* In₃ZnSr (I4mm, #107): ML-r2SCAN C33 89 GPa
* C₁₀H₁₂Se₄ (P2₁/c, #14): ML-r2SCAN+rVV10 C33 19 GPa